Neither calculated nor measured, every value below is a machine-learned model's estimate of what the named method would find. Some random noise has been added.

The ML-estimated r²SCAN+rVV10 work of separation (relaxed separated slabs minus the joined interface, per unit area, with the impurity on its preferred side) for a layer of Co(0001) on a substrate of N-terminated MoN(112̄0) (δ-MoN type) with 6.3e14 atoms/cm² of oxygen sandwiched between them (remark: this method has passed no lab check, and failed one on pairs that react) is about 0.88 J/m^2.
Entry for Bi on O's site next to interstitial H in cubic Y2O3 (Ia-3): ML-estimated DFT-HSE06 E_bind (energy released on pairing) for neutral defects = about 2.91 eV.
[ML-estimated DFT-HSE06] The E<sub>bind</sub> (neutral defects, positive if bound) for a Li–Ta defect pair (LiGe–TaGe) in Ge is 2.3 eV.
The minimum segregation energy (interface minus semiconductor interior, at the most favourable site) that ML-estimated DFT-r2SCAN assigns to beryllium on a host lattice site at an interface site in the ScGe (CrB type)/Ge(100) stack (remark: an idealized interface) is about -1.47 eV.
In the ML-estimated DFT-r2SCAN description of the Sb (arsenic type)/SiGe(100) interface with a substitutional boron atom (remark: an idealized interface), the dopant segregation energy (positive if the dopant prefers the semiconductor interior to every interface site) is about -0.7 eV.
ML-estimated DFT-r2SCAN solute segregation energy (energy with the dopant at its preferred interface site less that with it in the semiconductor) for the Cu_i defect at the interface of SiGe(110) with an overlayer of Na (remark: an idealized interface): -1.5 eV.
Going by ML-estimated DFT-r2SCAN, the bulk-to-interface segregation energy for a single tin atom replacing Si at the TiAl (L10)/Si(100) interface (remark: an idealized interface) should be -0.1 eV.
ML-estimated DFT-r2SCAN puts the segregation energy (final minus initial energy as the dopant leaves the semiconductor interior for the best interface site) for the O_i defect at the buried interface of LaGe-covered Ge(110) (remark: an idealized interface) at -3.49 eV.
Density functional theory with ML-estimated DFT-r2SCAN puts the work of separation (relaxed separated slabs minus the joined interface, per unit area, with the impurity on its preferred side) for Rh(001) on B-terminated NbB₂(0001) (aluminium diboride type) with a sheet density of 5.2e14 chlorine atoms per cm² where the two meet (remark: not checked against measurements) at about 1.3 J/m^2.
The value we adopt for the ML-estimated DFT-HSE06 binding energy for neutral pair from neutral constituents (> 0 is attractive) of the Bi–Te complex (Bi_C–Te_C) in zinc blende silicon carbide is about 0.1 eV.
For a layer of Cu(111) on a substrate of Si-terminated W₅Si₃(110) (W5Si3 type) with fluorine at a dose of 4.5e14 cm^-2 sandwiched between them (remark: not checked against measurements), the ML-estimated DFT-r2SCAN film-substrate work of separation (including relaxation, with the impurity remaining on the surface where it is more stable) is 1.08 J/m^2.
Here the relaxed separation work (lower of the values for leaving the impurity on the film or on the substrate) for a layer of Rh(111) on a substrate of PtCoO₂(112̄0) (delafossite type) with 11.3 atoms/nm² of fluorine sandwiched between them (remark: not checked against measurements) is given by ML-estimated DFT-r2SCAN as 1.7 J/m^2.
In the ML-estimated DFT-r2SCAN description of boron occupying one Si site at an interface site in the Mo₃Ga/Si(110) stack (remark: an idealized interface), the best-site segregation energy (interface minus semiconductor interior) is -1.4 eV.
What does ML-estimated DFT-HSE06 give for the binding energy (positive if they attract) (between neutral defects) of the Ag–Sc complex (Agᵢ–Scᵢ) in zinc-blende gallium phosphide? 0.54 eV.
